Learned estimates of DFT results for real and hypothetical materials

Calculations on S and Se on each other's sites in Mg4Se3S (P-43m) (charge: 0) with ML-r²SCAN yield a total energy change on exchanging the positions of two nearby atoms of 0.1 eV.
With ML-r²SCAN, we obtain for the Zn–Mg exchange defect in orthorhombic Mg₉Zn₂Ga₃ intermetallic (#38) (charge: 0) a total energy change on exchanging the positions of two nearby atoms of 0.2 eV.
With ML-r2SCAN+rVV10, we obtain for Mg and Se on each other's sites in Mg2PSe (Cm) (charge: 0) a total energy change on exchanging the positions of two nearby atoms of 5.3 eV.
With ML-r²SCAN, we obtain for the Sc–Mg exchange defect in monoclinic Mg₄Sc₃Si₈O₂₄ (#3) (charge: 0) a total energy change on exchanging the positions of two nearby atoms of -0.3 eV.
With ML-r²SCAN, we obtain for the Cl–O exchange defect in monoclinic YOCl (#14) (charge: 0) a total energy change on exchanging the positions of two nearby atoms of 3.4 eV.
Calculations on the Al–Sr exchange defect in orthorhombic strontium aluminum germanide (Sr₂AlGe₃) (#69) (charge: 0) with ML-r²SCAN yield a total energy change on exchanging the positions of two nearby atoms of 2.2 eV.
With ML-r²SCAN, we obtain for the In–Pt exchange defect in monoclinic Ca₃Pt₂In₃ intermetallic (#14) (charge: 0) a total energy change on exchanging the positions of two nearby atoms of 1.1 eV.
With ML-r²SCAN, we obtain for W and Mg on each other's sites in WMg2 (Cmce) (charge: 0) a total energy change on exchanging the positions of two nearby atoms of 2.1 eV.
With ML-r²SCAN, we obtain for the Nb–S exchange defect in cubic niobium sulfide (Nb₃S) (#223) (charge: 0) a total energy change on exchanging the positions of two nearby atoms of 2.4 eV.
Calculations on the As–Sn exchange defect in monoclinic strontium tin arsenide (Sr₅Sn₅As₂) (#12) (charge: 0) with ML-r2SCAN+rVV10 yield a total energy change on exchanging the positions of two nearby atoms of 0.3 eV.
With ML-r²SCAN, we obtain for Al and Sn on each other's sites in Sr2Al4InSn4C2 (Cm) (charge: 0) a total energy change on exchanging the positions of two nearby atoms of 0.8 eV.
Calculations on the Bi–Pb exchange defect in tetragonal PbBiS₂F (#129) (charge: 0) with ML-r²SCAN yield a total energy change on exchanging the positions of two nearby atoms of 0.4 eV.
With ML-r²SCAN, we obtain for Ni and Pt on each other's sites in Ni3Pt2B2 (C2/m) (charge: 0) a total energy change on exchanging the positions of two nearby atoms of 0.2 eV.
Calculations on the Cu–Sc exchange defect in hexagonal YScCu intermetallic (#189) (charge: 0) with ML-r²SCAN yield a total energy change on exchanging the positions of two nearby atoms of 1.4 eV.
With ML-r²SCAN, we obtain for the Sc–Cu exchange defect in orthorhombic scandium copper phosphide (ScCu₂P₄) (#70) (charge: 0) a total energy change on exchanging the positions of two nearby atoms of 2.2 eV.
With ML-r²SCAN, we obtain for the Pt–Si exchange defect in cubic Mn₂₂Si₁₃Pt₃ (#216) (charge: 0) a total energy change on exchanging the positions of two nearby atoms of 0.5 eV.
Calculations on the Rh–Si exchange defect in hexagonal yttrium rhodium silicide (YRhSi) (#194) (charge: 0) with ML-r²SCAN yield a total energy change on exchanging the positions of two nearby atoms of 1.5 eV.
With ML-r²SCAN, we obtain for the Mn–C exchange defect in rhombohedral Ta₃Mn₃Fe₆C₂N (#160) (charge: 0) a total energy change on exchanging the positions of two nearby atoms of 3.2 eV.
Calculations on the Sn–Ag exchange defect in cubic Au₂AgSn intermetallic (#225) (charge: 0) with ML-r²SCAN yield a total energy change on exchanging the positions of two nearby atoms of 0.4 eV.
With ML-r²SCAN, we obtain for Se and H on each other's sites in Er(OH)Se (Pnma) (charge: 0) a total energy change on exchanging the positions of two nearby atoms of 4.8 eV.
Calculations on the Mn–Ba exchange defect in orthorhombic barium manganese sulfide (BaMn₃S₄) (#57) (charge: 0) with ML-r2SCAN+rVV10 yield a total energy change on exchanging the positions of two nearby atoms of 2.8 eV.
Calculations on the Li–As exchange defect in orthorhombic Li₃AsSe₄ (#31) (charge: 0) with ML-r2SCAN+rVV10 yield a total energy change on exchanging the positions of two nearby atoms of 2.2 eV.
Calculations on Ba and Si on each other's sites in Ba16Si3GeSb16 (Cm) (charge: 0) with ML-r2SCAN+rVV10 yield a total energy change on exchanging the positions of two nearby atoms of 2.8 eV.
Calculations on Fe and B on each other's sites in Pd3FeB3 (C2/m) (charge: 0) with ML-r²SCAN yield a total energy change on exchanging the positions of two nearby atoms of 1.4 eV.
With ML-r²SCAN, we obtain for the Fe–Te exchange defect in arsenopyrite-type FeAsTe (charge: 0) a total energy change on exchanging the positions of two nearby atoms of 4.4 eV.
Calculations on Ba and Co on each other's sites in Ba2CoBi6O12 (R-3) (charge: 0) with ML-r2SCAN+U yield a total energy change on exchanging the positions of two nearby atoms of 1.7 eV.
With ML-r²SCAN, we obtain for the Fe–Ru exchange defect in tetragonal Ru₂FePt₂ intermetallic (#127) (charge: 0) a total energy change on exchanging the positions of two nearby atoms of -0.1 eV.
Calculations on the Hg–Te exchange defect in trigonal HgSb₄Te₇ (#164) (charge: 0) with ML-r2SCAN+rVV10 yield a total energy change on exchanging the positions of two nearby atoms of 1.2 eV.
Calculations on the In–Ta exchange defect in tetragonal Ta₃In₂ intermetallic (#127) (charge: 0) with ML-r²SCAN yield a total energy change on exchanging the positions of two nearby atoms of 2.1 eV.
Calculations on the Si–K exchange defect in cubic potassium silicide (KSi) (#218) (charge: 0) with ML-r²SCAN yield a total energy change on exchanging the positions of two nearby atoms of 2.6 eV.
With ML-r²SCAN, we obtain for Be and Ge on each other's sites in Be2Ge (P-62m) (charge: 0) a total energy change on exchanging the positions of two nearby atoms of 1.2 eV.
With ML-r²SCAN, we obtain for the Fe–Ta exchange defect in rhombohedral TaFeSi₂O₆ (#160) (charge: 0) a total energy change on exchanging the positions of two nearby atoms of 1.8 eV.